{"formula": "amorphous SiO2/HfO2 with an oxide layer of 50% Pr and 50% Ta", "xc": "ML-DFT (r2SCAN)", "remark": "a learned potential made the glass; this method failed a lab check; the HfO2 is largely crystalline", "threshold shift [V]": -0.326}
{"formula": "a-SiO2/(Nb,Eu)Ox/a-HfO2 (Nb:Eu = 75:25 in the interlayer)", "xc": "ML-DFT (r2SCAN)", "remark": "a learned potential made the glass; this method failed a lab check; the HfO2 is largely crystalline", "threshold shift [V]": -0.209}
{"formula": "a-SiO2/(P,Ra)Ox/a-HfO2 (P:Ra = 75:25 in the interlayer)", "xc": "ML-DFT (r2SCAN)", "remark": "a learned potential made the glass; this method failed a lab check; the HfO2 is largely crystalline", "threshold shift [V]": -0.755}
{"formula": "a-SiO2/(Sn,Zr)Ox/a-HfO2 (Sn:Zr = 50:50 in the interlayer)", "xc": "ML-DFT (r2SCAN)", "remark": "a learned potential made the glass; this method failed a lab check; the HfO2 is largely crystalline", "threshold shift [V]": -0.101}
{"formula": "a-SiO2/(Th,Pm)Ox/a-HfO2 (Th:Pm = 75:25 in the interlayer)", "xc": "ML-DFT (r2SCAN)", "remark": "a learned potential made the glass; this method failed a lab check; the HfO2 is largely crystalline", "threshold shift [V]": -0.420}
{"formula": "a-SiO2/(U,In)Ox/a-HfO2 (U:In = 50:50 in the interlayer)", "xc": "ML-DFT (r2SCAN)", "remark": "a learned potential made the glass; this method failed a lab check; the HfO2 is largely crystalline", "threshold shift [V]": -0.130}
{"formula": "amorphous SiO2/HfO2 with an oxide layer of 50% Na and 50% V", "xc": "ML-DFT (r2SCAN)", "remark": "a learned potential made the glass; this method failed a lab check; the HfO2 is largely crystalline", "threshold shift [V]": -1.096}
{"formula": "amorphous SiO2/HfO2 with an oxide layer of 75% Na and 25% Be", "xc": "ML-DFT (r2SCAN)", "remark": "a learned potential made the glass; this method failed a lab check; the HfO2 is largely crystalline", "threshold shift [V]": -1.317}
{"formula": "amorphous SiO2/HfO2 with an oxide layer of 75% Ti and 25% Sn", "xc": "ML-DFT (r2SCAN)", "remark": "a learned potential made the glass; this method failed a lab check; the HfO2 is largely crystalline", "threshold shift [V]": -0.130}
{"formula": "a-SiO2/(Al,Tc)Ox/a-HfO2 (Al:Tc = 75:25 in the interlayer)", "xc": "ML-DFT (r2SCAN)", "remark": "a learned potential made the glass; this method failed a lab check; the HfO2 is largely crystalline", "threshold shift [V]": 0.041}
{"formula": "a-SiO2/(Te,Ag)Ox/a-HfO2 (Te:Ag = 75:25 in the interlayer)", "xc": "ML-DFT (r2SCAN)", "remark": "a learned potential made the glass; this method failed a lab check; the HfO2 is largely crystalline", "threshold shift [V]": -0.940}
{"formula": "a-SiO2/(Mg,Yb)Ox/a-HfO2 (Mg:Yb = 75:25 in the interlayer)", "xc": "ML-DFT (r2SCAN)", "remark": "a learned potential made the glass; this method failed a lab check; the HfO2 is largely crystalline", "threshold shift [V]": -0.333}
{"formula": "a-SiO2/(In,V)Ox/a-HfO2 (In:V = 75:25 in the interlayer)", "xc": "ML-DFT (r2SCAN)", "remark": "a learned potential made the glass; this method failed a lab check; the HfO2 is largely crystalline", "threshold shift [V]": -0.130}
{"formula": "a-SiO2/(Sc,Sn)Ox/a-HfO2 (Sc:Sn = 75:25 in the interlayer)", "xc": "ML-DFT (r2SCAN)", "remark": "a learned potential made the glass; this method failed a lab check; the HfO2 is largely crystalline", "threshold shift [V]": -0.148}
{"formula": "a-SiO2/(Sn,Tm)Ox/a-HfO2 (Sn:Tm = 75:25 in the interlayer)", "xc": "ML-DFT (r2SCAN)", "remark": "a learned potential made the glass; this method failed a lab check; the HfO2 is largely crystalline", "threshold shift [V]": -0.065}
{"formula": "a-SiO2/(C,Ta)Ox/a-HfO2 (C:Ta = 50:50 in the interlayer)", "xc": "ML-DFT (r2SCAN)", "remark": "a learned potential made the glass; this method failed a lab check; the HfO2 is largely crystalline", "threshold shift [V]": -0.405}